Estimates for ideal, clean interfaces

We ran surrogate r²SCAN+rVV10 on cubic FeNi3(111) on top of rhombohedral nickel titanate (0001) (remark: this method failed a lab check: work of separation) and found that its work of separation W_sep is 1 J/m².
We ran surrogate r²SCAN+rVV10 on hexagonal tungsten carbide (10-10) on top of monoclinic hafnium tritelluride (001) and found that its work of separation W_sep is 0.6 J/m².